Estimates for ideal, clean interfaces

We ran surrogate r2SCAN+rVV10 on P63/mmc Nb4AlC3(0001) on P-6m2 TaN(10-11) and found that its ideal work of separation is 4.61 J/m².

When the ThN (111)/monoclinic Al2O3 (100) interface is calculated with surrogate r2SCAN+rVV10 (remark: this method failed a lab check: work of separation), the ideal work of separation is 0.95 J/m².

When the Ga2Se3 (010)/AgCuS (010) interface is calculated with surrogate r2SCAN+rVV10, the ideal work of separation is 0.56 J/m².

When the SrPd5 (0001)/Ni3N (0001) interface is calculated with surrogate r2SCAN+rVV10, the ideal work of separation is 3.89 J/m².